Compound & Space group & Method & Result \\
\hline
CsCu$_2$Mg$_2$V$_3$O$_{12}$ & C2/c & ML-r2SCAN shifted to the HSE06 gap & refractive index at long wavelengths 1.93 \\
AgCdInS$_3$ & Cm & ML-r²SCAN & largest longitudinal e 0.42 C/m² \\
Tl$_3$NiWF$_9$ & P$\bar{3}$m1 & ML-r2SCAN+U shifted to the HSE06 gap & direct absorption at 589 nm 0.0 per μm \\
Nd$_2$Sn$_3$Ge$_4$ & Cmce & ML-r²SCAN & mean interband ε2 from 800 to 2500 nm 58.2 \\